Machine-learning estimates, not calculations

When hexagonal YGa2 (10-11)/tetragonal SrS2 (100) is calculated with ML-estimated r2SCAN+rVV10 (remark: this method failed a lab check: work of separation), the work of separation W_sep is 2 J/m^2.
When Fd-3m MgIn2S4(100) on Pnma MoO3(100) is calculated with ML-estimated r2SCAN+rVV10, the work of separation W_sep is 0.2 J/m^2.
When monoclinic TaAs2 (10-1)/cubic MgAg (100) is calculated with ML-estimated r2SCAN+rVV10, the work of separation W_sep is 1.7 J/m^2.
When tetragonal TiAl (101)/orthorhombic Ta5B6 (010) is calculated with ML-estimated r2SCAN+rVV10, the work of separation W_sep is 4.9 J/m^2.
We ran ML-estimated r2SCAN+rVV10 on cubic Laves phase YRh2 (100)/hexagonal Ta5N6 (10-10) and found that its work of separation W_sep is 4.1 J/m^2.
When α-Ga (111)/orthorhombic NaAlF4 (010) is calculated with ML-estimated r2SCAN+rVV10 (remark: this method failed a lab check: work of separation), the work of separation W_sep is 0.3 J/m^2.
When cubic TiN (100)/cubic ErNiSb (110) is calculated with ML-estimated r2SCAN+rVV10 (remark: this method failed a lab check: work of separation), the work of separation W_sep is 1.5 J/m^2.
We ran ML-estimated r2SCAN+rVV10 on tetragonal WB (001)/orthorhombic Pd3S (111) and found that its work of separation W_sep is 3.7 J/m^2.
When TiO2 (100) (rutile structure) with a Re (0001) overlayer is calculated with ML-estimated r2SCAN+rVV10 (remark: this method failed a lab check: a work of adhesion's change between two substrates), the work of separation W_sep is 1.4 J/m^2.
When ilmenite-type CaSnO3 (10-14)/tetragonal WO3 (001) is calculated with ML-estimated r2SCAN+rVV10, the work of separation W_sep is 0.8 J/m^2.
We ran ML-estimated r2SCAN+rVV10 on cubic HfN (100)/rhombohedral NaInSe2 (11-20) (remark: this method failed a lab check: work of separation) and found that its work of separation W_sep is 1.4 J/m^2.
We ran ML-estimated r2SCAN+rVV10 on orthorhombic Pd3S (110)/tetragonal FeGa3 (101) (remark: this method failed a lab check: work of separation) and found that its work of separation W_sep is 3.6 J/m^2.
When orthorhombic AuSn4 (110)/tetragonal ScPO4 (110) is calculated with ML-estimated r2SCAN+rVV10 (remark: this method failed a lab check: work of separation), the work of separation W_sep is 0.3 J/m^2.
We ran ML-estimated r2SCAN+rVV10 on hexagonal TaSi2 (0001)/cubic LaZn (110) and found that its work of separation W_sep is 2.8 J/m^2.
We ran ML-estimated r2SCAN+rVV10 on tetragonal Ti2N (111)/tetragonal ZnGa2Se4 (100) (remark: this method failed a lab check: work of separation) and found that its work of separation W_sep is 2 J/m^2.
We ran ML-estimated r2SCAN+rVV10 on Pm-3m HoTl(111) on Fd-3m LaNi2(111) and found that its work of separation W_sep is 2.6 J/m^2.